{"formula": "SrZnGa", "sg": "P63/mmc", "case": "neutral Zn vacancy, Zn-rich", "xc": "ML-DFT-r2SCAN", "E_f [eV]": 1.1}